Estimated by a model fitted to DFT

formula; symmetry; system; method; remark; result
2H-WSe2; P63/mmc; Zn at a site normally held by W and a single H interstitial side by side; ML-estimated HSE06; -; fixed-charge binding energy for Zn_W(-1) + H_i(+1) → Zn_W–H_i(0) 0.84 eV
crystalline InGaZnO4, with Ga and Zn ordered in rows; -; calcium replacing a gallium atom next to phosphorus replacing a zinc atom; ML-estimated HSE06; -; neutral-state association energy 3.11 eV
GaAs; F-43m; silicon migration by the vacancy mechanism, zinc-blende, on As's site, paired with a vacancy of As, charge -2; ML-estimated r2SCAN; -; hopping barrier for long-range diffusion 2.7 eV
β-Si3N4; -; Sr at a Si site beside P substituting for N; estimated HSE06; -; binding energy when E_F lies at mid-gap 0.28 eV
wurtzite ZnO; -; Al_Zn-Ca_Zn complex; ML-predicted HSE06; -; pair binding energy for a Fermi level at the conduction band's bottom 0.07 eV
zinc-blende SiGe; F-43m; nearest-neighbor pair of a hydrogen atom at an interstitial site and a Sb_Si substitution, an ordered alloy; ML-HSE06; -; binding energy (positive if they attract) (Sb_Si(+1) + H_i(-1) → Sb_Si–H_i(0)) 0.55 eV
diamond-cubic Ge; -; nearest-neighbor pair of a missing Ge atom and Zn in place of one Ge atom; estimated HSE06; shallow levels aren't counted; ε(-1/-2) above the valence band maximum 0.29 eV
low quartz (SiO2); -; Cu at an interstitial site next to vanadium at an interstitial site; ML-estimated DFT-HSE06; -; binding energy of the complex (positive = bound) for (Cu(i)–vanadium(i))^0 from Cu(i)^- + vanadium(i)^+ 2.49 eV
4H-SiC; -; Be interstitial adjacent to an interstitial O atom; ML-estimated HSE06; shallow levels aren't counted; transition level above valence band (0/-2) 3.11 eV
wurtzite AlN; P63mc; nearest-neighbor pair of a Sc_Al substitution and As in place of one N atom; estimated HSE06; -; fixed-charge binding energy (q = +4) 0.66 eV
bulk hexagonal BN; -; C atom occupying a B site next to substitutional Si on the B sublattice; ML-predicted HSE06; shallow levels aren't counted; charge transition level (+2/+1) below the conduction band minimum 3.31 eV
bixbyite In2O3; -; nearest-neighbor pair of tungsten in place of one indium atom and tungsten replacing an indium atom; estimated HSE06; shallow levels aren't counted; transition level for +6/+5 relative to the VBM 1.84 eV
zinc-blende InP; -; Li on the In sublattice directly beside substitutional Fe on the In site; ML-predicted HSE06; shallow levels aren't counted; ε(-2/-3) referenced to the valence band edge 1.34 eV
CuAu-I ordered InGaAs2; P-4m2; substitutional Mg on the Ga site directly beside Mg occupying one In site, an ordered alloy; ML-predicted HSE06; shallow levels aren't counted; ε(-1/-2) − E_V 0.23 eV
wurtzite GaN; P63mc; cobalt interstitial beside silicon substituting for gallium; surrogate HSE06; -; fixed-charge binding energy (q = +2) -0.51 eV
3C-GaP; -; C_P-P_i complex; ML-estimated HSE06; -; energy gain upon C_P(-1) + P_i(+1) → C_P–P_i(0) 1.17 eV
CdTe; -; S(i) carrying total charge -2, zinc-blende; ML-HSE06; -; migration barrier 1.05 eV
β-Ga2O3; -; Si on the O site beside substitutional Cu on the Ga sublattice; ML-predicted HSE06; -; binding energy (positive if they attract) (Cu_Ga(0) + Si_O(+5) → Cu_Ga–Si_O(+5)) 4.38 eV
tungstenite (WS2); P63/mmc; Re on W's site next to interstitial Fe; ML-estimated HSE06; shallow levels aren't counted; charge transition level (+2/+1) below the conduction band minimum 1.32 eV
Ir; Fm-3m; vacancy-mediated phosphorus diffusion, fcc, on Ir's site, paired with a vacancy of Ir; ML-predicted r2SCAN; -; migration barrier 1.59 eV
zircon (ZrSiO4); -; Ta_Si substitutional defect paired with the Al-on-Si substitution at nearest-neighbour distance; surrogate HSE06; -; binding energy (attraction positive) for Al_Si(0) + Ta_Si(+1) → Al_Si–Ta_Si(+1) 0.16 eV
hexagonal La2O3; -; selenium on the oxygen site beside hafnium at a lanthanum site; ML-HSE06; -; Fermi-level-dependent binding energy at the conduction band's bottom 0.84 eV
silicon; -; N_Si–V_Si complex in charge state +1; ML-predicted r2SCAN; -; activation energy for migration 2.86 eV
diamond; -; interstitial Lu atoms carrying total charge +1; ML-r2SCAN; -; migration barrier 3.2 eV
AlAs; -; Ru interstitial carrying total charge +1, zinc-blende; ML-predicted r2SCAN; -; long-range migration barrier 1 eV
cubic Y2O3; -; B substituting for Y next to Zr at an Y site; surrogate HSE06; shallow levels aren't counted; transition level below conduction band (+2/+1) 4.94 eV
monoclinic HfO2; P21/c; interstitial Mn with Na substituting for Hf as its nearest neighbour; ML-predicted HSE06; shallow levels aren't counted; ε(-2/-3) referenced to the valence band edge 4.39 eV
rhombohedral LaAlO3; R-3c; Ga_La-H_i pair; ML-predicted HSE06; -; charge-neutral pair binding energy 1.64 eV
rutile GeO2; P42/mnm; 1NN complex of Si substituting for Ge with a single Sc atom replacing Ge; surrogate HSE06; shallow levels aren't counted; (+1/0) level measured from the valence band maximum 0.18 eV
zinc-blende BAs; -; 1NN complex of the B monovacancy with the W_B substitutional defect; surrogate HSE06; shallow levels aren't counted; transition level above valence band (+2/+1) 0.23 eV
tetragonal SrTiO3; -; N_O substitution paired with interstitial F; surrogate HSE06; shallow levels aren't counted; ε(+3/+2) above the valence band maximum 1.54 eV
zinc-blende ZnTe; -; first-neighbour pair formed by one F atom in place of a host Te atom and the Mg_Zn substitutional defect; ML-predicted HSE06; shallow levels aren't counted; +1/-1 charge-state transition energy above the VBM 1.52 eV